Estimates for ideal, clean interfaces

compound & functional & work of separation [J m-2] \\
\hline
cubic HfRu(111)/tetragonal TiGa3(101) & ML-estimated r2SCAN+rVV10 & 4.31 \\